compound, symmetry, case, method, remark, result
dibismuth trimolybdenum dodecaoxide (Bi2Mo3O12), P21/c, "N replacing O, in the growth limit that most favours this defect", ML-r2SCAN with HSE06 band edges, further charges may be stable, defect formation enthalpy with the Fermi energy at midgap 3.28 eV
Nb6Co7, R-3m, "neutral Co vacancy, Co-rich growth conditions", ML-r2SCAN meta-GGA, -, formation energy 2.23 eV
a-Ge48As16Se36, -, -, ML-r2SCAN+rVV10, a learned potential made the glass, Young's modulus E 37.1 GPa
Gd10C4Cl17, P-1, -, ML-r2SCAN+rVV10, -, effective hole mass 10.1 m0
titanium diboride/zinc telluride (110) interface, -, -, ML-r2SCAN meta-GGA, -, interfacial energy per unit area (γ_int) 2.25 J/m^2
Fm-3m cesium tellurium bromide (111)/Fd-3m carbon(111) junction, -, -, ML-r2SCAN+rVV10, this method failed a lab check, work of separation 0.75 J/m^2
CsAsTeO6, P312, temp. 300 K, ML-r2SCAN meta-GGA, -, κ_lat without phonon-isotope scattering 6.3 W m⁻¹ K⁻¹
BiRuS, P21/c, Bi vacancy, ML-DD-RSH-CAM, further charges may be stable, charge-state transition level (0/-) referenced to the VBM 0.52 eV
Ti4B2S, Cmcm, -, ML-r2SCAN meta-GGA, -, plasma frequency 2.66 eV
BiSbS3, Pnma, "Bi vacancy hopping, ion charge: 3, path: the easiest", ML-r2SCAN+rVV10 on a learned potential's paths, -, migration energy barrier 1.23 eV
Mg3Al14O24, Cm, "Cl replacing O, in the growth limit that most favours this defect", ML-r2SCAN with HSE06 band edges, further charges may be stable, defect formation enthalpy with the Fermi energy at midgap 0.88 eV
strontium(111) on δ-MoN-structured molybdenum mononitride (10−10), -, -, ML-r2SCAN+rVV10, this method failed a lab check, work of separation 1.93 J/m^2
amorphous Zr59Al27Ta14 oxide, -, -, ML-r2SCAN meta-GGA, a learned potential made the glass, zero-frequency dielectric constant 19.2
Rb2MgGeTe4, C2/c, -, ML-HSE06 hybrid DFT, -, predicted VBM–CBM gap 1.31 eV
Sr3P6O6N8, P-3, -, ML-r2SCAN meta-GGA, -, ε(0) 12.0
Si0.6875Ge0.3125/Si0.25Ge0.75 on Si0.5Ge0.5(001), -, -, ML-HSE06+SOC, this method failed a lab check, E_c(Si0.25Ge0.75) - E_c(Si0.6875Ge0.3125) 0.33 eV